Estimates, from a fitted model

ML-estimated band gap [eV]:
GeS0.76Se0.24 | 1.46
Zn$_{0.79}$Mn$_{0.21}$Te | 2.24
Ce$_{0.1}$Sm$_{0.9}$O$_{1.75}$ | 3.28
AgHg$_{1.94}$Zn$_{0.06}$InSe$_4$ | 0.46
AgCl$_{0.95}$Br$_{0.05}$ | 3.15
Sc1.63Al0.37TiO5 | 3.96
Cu1.8Se0.6S0.4 | 1.49
InSb0.9P0.1 | 0.20
N$_2$H$_8$IrBr$_6$ | 2.13
Al$_{0.97}$Ga$_{0.03}$As | 2.24
ErTi3CdO6 | 0.40
Hg$_{0.4}$Cd$_{3.6}$Sb$_2$I$_3$ | 1.72
IrTiAs | 1.55
CuW$_{0.95}$Mo$_{0.05}$O$_4$ | 2.33
TlSbS$_6$ | 2.02
ZrSe$_2$O$_8$ | 4.59
CuPb$_3$Na$_2$Se$_6$ | 0.80
Cu$_6$VGeS$_8$ | 1.21
YTlS$_2$ | 2.08
AgTmBaS$_3$ | 2.55
AgIn0.92Sc0.08F4 | 4.36
Li2CdGe0.8Si0.2S4 | 3.24
Rb$_3$Li$_9$P$_4$S$_{16}$ | 3.68
MnBa$_2$Si$_2$S$_6$O | 3.58